ML-r2SCAN+rVV10 gives cubic Pd13Te3 (111) on a hexagonal MoSe2 (0001) substrate (remark: this method failed a lab check) an ideal work of separation of 1.10 J m⁻².
ML-r2SCAN+D3 gives Si-Se-Cs-Te glass (33 at.% Se, 16 at.% Cs and 7 at.% Te, balance Si) (remark: a learned potential made the glass) a formation energy E_f of -0.50 eV/atom.
ML-DFT-r2SCAN gives HgBeTe2 in P-42c a high-frequency dielectric constant ε_∞ (r2SCAN) of 9.4.
ML-r2SCAN+rVV10 with HSE06 band edges predicts that Fm-3m Ni(100) on C2/c YNbO4(22-1) (remark: this method failed a lab check) has a Schottky barrier height for electrons of 1.31 eV.
ML-DFT-r2SCAN predicts that the (110) surface of Na2PtS2 in Cmc21 has an ionization energy of 3.76 eV.
ML-DFT-r2SCAN predicts that the (001) facet of Pt4RhSe4 in #14 has a surface energy σ of 0.61 J m⁻².
ML-DFT-PBEsol gives Gd6Y4Hf5N15 in #164 an estimated electronic band gap of 0.00 eV.
ML-DFT-r2SCAN gives Eu9Ti18Hg4C3F8 in #6 (remark: without LO-TO splitting) a maximum zone-center phonon frequency (no LO-TO splitting) of 603 cm-1.
ML-DFT-r2SCAN gives CaB2TeO6 in #2 a high-frequency dielectric constant of 3.63.
ML-DFT-r2SCAN predicts that Sc3NbAl8 in R3m has a bulk modulus B_0 of 107 GPa.
ML-r2SCAN+rVV10 with HSE06 band edges predicts that the point defect V_As in CaScAsSe in #160 (growth conditions most conducive to defect formation) (remark: further charges may be stable) has a formation energy with the Fermi level at midgap of 0.30 eV.
ML-DFT-r2SCAN gives the (10-10) surface of ScZnCBr in P63mc a surface energy σ of 0.69 J m⁻².
ML-r2SCAN+rVV10 gives a Ni (001) coating on TiN (110) (remark: this method failed a lab check) an ideal work of separation of 3.73 J m⁻².
ML-r2SCAN on a learned potential's paths gives migration of the O vacancy in Sr8ZnFe3Bi3O21 in #12 (ion charge: -2, path: the easiest) a migration energy of 0.80 eV.
an ML model of a dielectric-dependent hybrid+SOC gives LaAlO3/YAlO3 on KNbO3(001) (remark: this method failed a lab check) a barrier height for electrons going from LaAlO3 to YAlO3 of 1.29 eV.
ML-DFT-r2SCAN gives CaLaRh2Al4 in #38 an enthalpy of formation of -0.79 eV/atom.
ML-DFT-r2SCAN predicts that LaY2Pd6 in #191 has an unscreened plasma frequency of 3.78 eV.
ML-DFT-HSE06 gives the (010) facet of Ag(OH)F in #19 (from the bulk band edges) an ionization energy of 7.30 eV.
ML-HSE06+SOC predicts that In0.0625Al0.25Ga0.6875N/In0.125Al0.625Ga0.25N on ZnO(0001) (remark: this method failed a lab check) has a barrier height for holes going from In0.0625Al0.25Ga0.6875N to In0.125Al0.625Ga0.25N of 0.14 eV.
ML-DFT-r2SCAN gives BaCuGa in #2 (remark: without LO-TO splitting) a maximum zone-center phonon frequency (no LO-TO splitting) of 211 cm-1.
ML-RPBE predicts that the (10-10) facet of Nb2InB in #194 has a RPBE adsorption energy of N of -1.17 eV.
ML-DFT-r2SCAN gives a dilute Al solute in Hf in P63/mmc a ΔH_sol (elemental solute reference) of -0.63 eV.
an ML model of a learned potential predicts that SiAlON glass (22.8 at.% Si, 15.5 at.% Al, 46.8 at.% O and 14.8 at.% N) has a ρ_mass of 2.67 g/cm³.
ML-r2SCAN with HSE06 band edges gives the point defect B_Si in Si5O(PO4)6 in #148 (remark: further charges may be stable) a (0/1-) acceptor level above the valence band of 2.04 eV.
ML-DFT-r2SCAN predicts that RhFe5Al4 in #123 has a shear modulus G of 72 GPa.
ML-RPBE gives the (0001) facet of InMoN2 in #147 a RPBE adsorption energy of H of 0.17 eV.
ML-r2SCAN+rVV10 gives bilayer TaS2Br2 (remark: this method failed a lab check) a W_sep of 0.224 J m⁻².
ML-r2SCAN+rVV10 with HSE06 band edges predicts that a Ta (111) contact to arsenene monolayer (remark: this method failed a lab check) has a Schottky barrier height for electrons of 1.31 eV.
ML-r2SCAN with HSE06 band edges gives Co on Zn's site in Zn2V2O7 in C2/c (in the growth that favours it most) (remark: further charges may be stable) a formation energy with the Fermi level at midgap of -0.08 eV.
ML-r2SCAN on a learned potential's paths predicts that migration of the Lu vacancy in Lu2Ti2O7 in #227 (ion charge: 3, path: the easiest) has a migration energy of 2.04 eV.
ML-DFT-r2SCAN gives Rb5Ni2S4 in P-1 an estimated electronic band gap of 0.41 eV.
ML-DFT-r2SCAN predicts that the (100) facet of K4Ca(CN2)3 in #229 has an ionization energy of 2.82 eV.